All results below come from a machine-learned surrogate that estimates what the named method would give; none is a calculation or measurement. Some random noise has been added.

Method: ML-predicted r2SCAN; property: bulk-to-interface transfer energy (dopant energy at the best interface site minus that in the semiconductor); structure: interstitial Cr where Na meets Si(001) (remark: an idealized interface); value: -0.8 eV.
ML-predicted r2SCAN segregation energy (best interface site versus semiconductor bulk, negative values favour pile-up) for Nb3Ge on Si(001) with an interstitial Ni atom at the interface (remark: an idealized interface): -1.7 eV.
Within the ML-predicted r2SCAN approximation, the segregation energy (final minus initial energy as the dopant leaves the semiconductor interior for the best interface site) for interstitial Au at the interface that SiGe(001) forms with Lu (remark: an idealized interface) takes the value -3.4 eV.
For the Mg_Ge substitutional defect at the plane of contact between Mo3Ge and Ge(110) (remark: an idealized interface), ML-predicted r2SCAN gives the segregation energy (final minus initial energy as the dopant leaves the semiconductor interior for the best interface site) as -1.68 eV.
Modelling the P_Si substitutional defect at the buried interface of ScSi-covered Si(111) (remark: an idealized interface) with ML-predicted r2SCAN, one finds that the segregation energy (final minus initial energy as the dopant leaves the semiconductor interior for the best interface site) is about -0.4 eV.
